Surrogate-model predictions

Formula & Symmetry & System & Method & Remark & Result \\
\hline
Si-I & - & Au on Si's site next to interstitial Be & estimated HSE06 & - & Fermi-level-dependent binding energy at mid-gap 1.34 eV \\
CdTe & - & W interstitial, q = +6, zinc-blende & estimated r2SCAN & - & migration barrier 1.72 eV \\
α-Al2O3 & - & Al on the O sublattice as a nearest neighbour of the Li-on-Al substitution & ML-HSE06 & shallow levels aren't counted & +1/-1 charge-state transition energy above the VBM 4.73 eV \\
wurtzite AlN & P63mc & nearest-neighbor pair of a Ta atom occupying an Al site and a Lu atom occupying an Al site & estimated HSE06 & shallow levels aren't counted & ε(-1/-2) measured down from the conduction band edge 0.15 eV \\